Surrogate-model predictions

Ni3Sn4 (001) [C2/m]/SrS (100) [Fm-3m] was studied in estimated r2SCAN+rVV10 (remark: this method failed a lab check: work of separation), where its work of separation equals 0.68 J/m².
Within estimated r2SCAN+rVV10, WB (001) [I41/amd]/MoTe2 (0001) [P63/mmc] (remark: this method failed a lab check: work of separation) is found to have a work of separation of 0.84 J/m².
YSi2 (001) [I41/amd]/NdGa2 (10-11) [P6/mmm] was studied in estimated r2SCAN+rVV10, where its work of separation equals 1.96 J/m².
Within estimated r2SCAN+rVV10, ScPt3 (100) [Pm-3m]/TlInS2 (0001) [P63/mmc] (remark: this method failed a lab check: work of separation) is found to have a work of separation of 1.15 J/m².
Within estimated r2SCAN+rVV10, a K (110)/N-terminated Ti3AlN (001) stack (remark: this method has passed no lab check, and failed one on pairs that react) is found to have a work of separation of 0.67 J/m².
Within estimated r2SCAN+rVV10, TbZn (100) [Pm-3m]/La2O2Te (102) [I4/mmm] (remark: this method failed a lab check: work of separation) is found to have a work of separation of 1.31 J/m².
Within estimated r2SCAN+rVV10, a Zr (0001)/α-cristobalite-type SiO2 (111) stack (remark: this method failed a lab check: a work of adhesion's change between two substrates) is found to have a work of separation of 2.22 J/m².
Within estimated r2SCAN+rVV10, Ir3Si4 (100) [Pnma]/Hf (10-10) [P63/mmc] is found to have a work of separation of 4.41 J/m².
Within estimated r2SCAN+rVV10, VP (10-10) [P63/mmc]/VNi3 (001) [I4/mmm] is found to have a work of separation of 4.11 J/m².
Yb (111) [Fm-3m]/SiO2 (101) [P41212] was studied in estimated r2SCAN+rVV10 (remark: this method failed a lab check: work of separation), where its work of separation equals 2.94 J/m².
CoAl (110) [Pm-3m]/Nb21S8 (110) [I4/m] was studied in estimated r2SCAN+rVV10, where its work of separation equals 3.73 J/m².
Within estimated r2SCAN+rVV10, PtSe2 (0001) [P-3m1]/CuAl2 (110) [I4/mcm] is found to have a work of separation of 0.76 J/m².
Within estimated r2SCAN+rVV10, Hf2Si (101) [I4/mcm]/Zr2Ni (101) [I4/mcm] is found to have a work of separation of 4.12 J/m².
Within estimated r2SCAN+rVV10, P6/mmm ThIr5(11-21) on P63/mmc Hf2S(0001) is found to have a work of separation of 5.42 J/m².
Within estimated r2SCAN+rVV10, a Mo (110)/O-terminated PdCoO2 (0001) stack (remark: this method has passed no lab check, and failed one on pairs that react) is found to have a work of separation of 4.45 J/m².
Within estimated r2SCAN+rVV10, CdCl2 (0001) [R-3m]/Ca3AsN (110) [Pnma] is found to have a work of separation of 0.56 J/m².